Calculated results with some random noise added

At the approximate HSE06 level, substitutional C on the O sublattice next to substitutional Ti on the In sublattice in bixbyite In2O3 in Ia-3 shows a binding energy evaluated at the conduction band's bottom of 0.62 eV.
At the approximate HSE06 level, Cd substituting for In directly beside C occupying one P site in zinc-blende InP (remark: C_P–Cd_In(+2) can rearrange into a lower defect; the host may rearrange around C_P–Cd_In(+2); C_P–Cd_In can rearrange into a lower defect) shows a binding energy of the pair in charge state +2 of 0.7 eV.